1. BaSrAuZn (F-43m): ML-r²SCAN imaginary part of the dielectric constant at a wavelength of 633 nm 6.8
2. La2Cd4Ni3Si (P-4m2): ML-r²SCAN imaginary part of the dielectric constant at a wavelength of 633 nm 17.6